Surrogate-model predictions

zinc-blende gallium(III) antimonide, (Fe_Ga + Na_Ga) complex; ML-predicted HSE06; complex binding energy (EF at the VBM, positive means attraction): 0.27 eV
zinc-blende gallium(III) arsenide, (S_As + Beᵢ) complex; ML-HSE06; complex binding energy ((S_As-Beᵢ) (q = +1) formed from S_As (q = +1) + Beᵢ (q = 0), positive means attraction): 0.38 eV
α-quartz silicon dioxide, (Li_Si + Sr_Si) complex; ML-predicted HSE06 (remark: shallow levels aren't counted); E(3-/4-) - E_VBM: 5.43 eV
cubic Sc2O3 (Ia-3), Ag on Sc's site next to Si on O's site; estimated HSE06; complex binding energy ((Ag_Sc-Si_O) (q = -2) formed from Ag_Sc (q = -2) + Si_O (q = 0), positive means attraction): 1.14 eV
4H-SiC (P63mc), Ge on Si's site next to interstitial vanadium (V, which isn't a vacancy); surrogate HSE06 (remark: shallow levels aren't counted); E_CBM - E(+/0): 0.83 eV
diamond (carbon), (Al_C + K_C) complex; ML-predicted HSE06 (remark: shallow levels aren't counted); E(+/0) - E_VBM: 1.24 eV
wurtzite gallium(III) nitride, (C_N + Se_N) complex; ML-predicted HSE06 (remark: shallow levels aren't counted); E(+/0) - E_VBM: 0.56 eV
alpha-aluminium oxide (R-3c), (Ga_O + Y_Al) complex; estimated HSE06; complex binding energy ((Ga_O-Y_Al) (q = -1) formed from Ga_O (q = -1) + Y_Al (q = 0), positive means attraction): 0.44 eV
monoclinic hafnium dioxide, (Liᵢ + Oᵢ) complex; ML-predicted HSE06 (remark: shallow levels aren't counted); E(+/-) - E_VBM: 2.12 eV
zinc-blende AlAs (F-43m), Be on Al's site next to P on As's site; ML-predicted HSE06; complex binding energy (EF at midgap, positive means attraction): 0.05 eV
monoclinic zirconium oxide, (Ag_Zr + Fe_Zr) complex; surrogate HSE06; complex binding energy ((Ag_Zr-Fe_Zr) (q = -5) formed from Ag_Zr (q = -3) + Fe_Zr (q = -2), positive means attraction): -0.89 eV
diamond cubic Si (Fd-3m), interstitial Cu next to interstitial F; ML-estimated HSE06; complex binding energy (neutral defects, positive means attraction): 1.43 eV
A-lanthanum(III) oxide, (C_La + Oᵢ) complex; ML-predicted HSE06 (remark: shallow levels aren't counted); E(3+/2+) - E_VBM: 0.73 eV
bixbyite indium sesquioxide (Ia-3), (Ge_In + Si_O) complex; surrogate HSE06 (remark: shallow levels aren't counted); E(3+/+) - E_VBM: 1.92 eV
2H-molybdenum(IV) sulfide (P6₃/mmc), (C_Mo + Nb_Mo) complex; ML-HSE06; complex binding energy ((C_Mo-Nb_Mo) (q = -1) formed from C_Mo (q = 0) + Nb_Mo (q = -1), positive means attraction): 0.12 eV
beta-Si3N4 (P63/m), O on N's site next to Zr on Si's site; surrogate HSE06; complex binding energy (EF at the VBM, positive means attraction): 0.71 eV
rhombohedral lanthanum aluminum oxide (R-3c), (Nb_Al + P_La) complex; surrogate HSE06 (remark: shallow levels aren't counted); E(+/0) - E_VBM: 3.83 eV
fluorite calcium difluoride, (Zr_Ca + Caᵢ) complex; surrogate HSE06; complex binding energy ((Zr_Ca-Caᵢ) (q = -2) formed from Zr_Ca (q = -1) + Caᵢ (q = 0) + e⁻, positive means attraction): 2.97 eV
indium gallium zinc oxide (P2/m), (As_O + Ge_Zn) complex, long-range-ordered alloy; ML-HSE06; complex binding energy ((As_O-Ge_Zn) (q = +1) formed from As_O (q = -1) + Ge_Zn (q = +2), positive means attraction): 1.24 eV
hafnium orthosilicate (I4₁/amd), (Al_Hf + Se_O) complex; ML-predicted HSE06; complex binding energy ((Al_Hf-Se_O) (q = +3) formed from Al_Hf (q = 0) + Se_O (q = +3), positive means attraction): 3.2 eV
ordered Hf₀.₅Zr₀.₅O₂ (Pc), (La_Zr + Sr_Zr) complex, long-range-ordered alloy; ML-predicted HSE06; complex binding energy (neutral defects, positive means attraction): 0.31 eV
tetragonal strontium titanium oxide (I4/mcm), (Al_Sr + As_Sr) complex; estimated HSE06; complex binding energy ((Al_Sr-As_Sr) (q = 0) formed from Al_Sr (q = +1) + As_Sr (q = -1), positive means attraction): 0.35 eV
rutile SnO2 (P42/mnm), F on O's site next to interstitial C; ML-estimated HSE06; complex binding energy (neutral defects, positive means attraction): 0.52 eV
zinc-blende Si₀.₅Ge₀.₅, (O_Ge + Naᵢ) complex, long-range-ordered alloy; ML-estimated HSE06; complex binding energy ((O_Ge-Naᵢ) (q = 0) formed from O_Ge (q = -1) + Naᵢ (q = +1), positive means attraction): 1.25 eV
Si2N2O (Cmc21), Cr migration by the interstitial mechanism, orthorhombic, charge +3; estimated r²SCAN; migration barrier: 0.72 eV
wurtzite zinc(II) oxide, interstitial indium diffusion, q=+3; estimated HSE06; migration barrier: 1.17 eV
bixbyite yttrium(III) oxide, V_Y-mediated Sr_Y diffusion, q=-4; ML-predicted r²SCAN; migration barrier: 2.64 eV
wurtzite beryllia, (B_Be + Hf_Be) complex; estimated HSE06; complex binding energy ((B_Be-Hf_Be) (q = -3) formed from B_Be (q = -3) + Hf_Be (q = 0), positive means attraction): 3.2 eV
germanium-I, (Be_Ge + C_Ge) complex; ML-estimated HSE06; complex binding energy (neutral defects, positive means attraction): 0.05 eV
rock-salt magnesia, (Zr_Mg + Beᵢ) complex; surrogate HSE06; complex binding energy ((Zr_Mg-Beᵢ) (q = 0) formed from Zr_Mg (q = 0) + Beᵢ (q = 0), positive means attraction): 0.89 eV
beta-Ga2O3 (C2/m), C on O's site next to Re on Ga's site; surrogate HSE06; complex binding energy (neutral defects, positive means attraction): 1.66 eV
ZnSe (F-43m), P migration by the vacancy mechanism, zinc-blende, on Se's site, paired with a vacancy of Se, charge -1; ML-estimated r²SCAN; migration barrier: 2.28 eV